A fitted model's guesses for known or invented materials

Ca3Mn3V6Co3NiAs7 in R-3m by ML-r²SCAN → interband part of Im ε(ω) at a photon energy of 0.5 eV 26.6
Ir5Mo6Al in Immm by ML-r²SCAN → interband part of Im ε(ω) at a photon energy of 0.5 eV 87
Pt7InSi2 in I4/mmm by ML-r²SCAN → interband part of Im ε(ω) at a photon energy of 0.5 eV 58
La2Pd3AgGa4 in P-4m2 by ML-r²SCAN → interband part of Im ε(ω) at a photon energy of 0.5 eV 93
La2Pt4PdZn3 in P-4m2 by ML-r²SCAN → interband part of Im ε(ω) at a photon energy of 0.5 eV 70
Lu2LaO6 in P321 by ML-r²SCAN → interband part of Im ε(ω) at a photon energy of 0.5 eV 9.9
Y5Rh3 in Cm by ML-r²SCAN → interband part of Im ε(ω) at a photon energy of 0.5 eV 65
Sr2Cr5Rh5Se12 in P-4m2 by ML-r²SCAN+rVV10 → interband part of Im ε(ω) at a photon energy of 0.5 eV 17.2
Fe8Co12Cu2Ag5Ru3 in P6/mmm by ML-r²SCAN → interband part of Im ε(ω) at a photon energy of 0.5 eV 80
Ga6CoCu3Pt2 in P2/c by ML-r²SCAN → interband part of Im ε(ω) at a photon energy of 0.5 eV 73
Mg3InPt4Au8 in P4mm by ML-r²SCAN → interband part of Im ε(ω) at a photon energy of 0.5 eV 79
Hg2Ti4Bi in C2/m by ML-r²SCAN → interband part of Im ε(ω) at a photon energy of 0.5 eV 38.6
Au2HfAl in Fm-3m by ML-r²SCAN → interband part of Im ε(ω) at a photon energy of 0.5 eV 6.3
Ca2Ba3Al in R-3m by ML-r²SCAN → interband part of Im ε(ω) at a photon energy of 0.5 eV 55
WSe in Pnma by ML-r²SCAN → interband part of Im ε(ω) at a photon energy of 0.5 eV 18.5
Hf3Ir2Cu in Cmmm by ML-r²SCAN → interband part of Im ε(ω) at a photon energy of 0.5 eV 64
Zr3Fe2Rh in P4/mmm by ML-r²SCAN → interband part of Im ε(ω) at a photon energy of 0.5 eV 56
La6AgAu5 in P-43m by ML-r²SCAN → interband part of Im ε(ω) at a photon energy of 0.5 eV 46
KAlBi in Amm2 by ML-r²SCAN → interband part of Im ε(ω) at a photon energy of 0.5 eV 3.40
CaDySc2 in P4mm by ML-r²SCAN → interband part of Im ε(ω) at a photon energy of 0.5 eV 48
Ti4FeSb in P4/mmm by ML-r²SCAN → interband part of Im ε(ω) at a photon energy of 0.5 eV 49
Y2MgAg3 in P-3m1 by ML-r²SCAN → interband part of Im ε(ω) at a photon energy of 0.5 eV 112
Ca7Y3Mg4Sn5 in C2/c by ML-r²SCAN → interband part of Im ε(ω) at a photon energy of 0.5 eV 30.4
RhPt3B in Immm by ML-r²SCAN → interband part of Im ε(ω) at a photon energy of 0.5 eV 125